Machine-learning estimates, not calculations

4H-SiC (P63mc), Sn on C's site next to interstitial Cu; surrogate hybrid DFT (HSE06) (remark: shallow levels aren't counted); transition level above valence band (+1/-1): 2.68 eV
alpha-aluminum oxide, substitutional Mg on the Al site next to substitutional Li on the Al site; estimated hybrid DFT (HSE06) (remark: shallow levels aren't counted); transition level above valence band (0/-1): 1.17 eV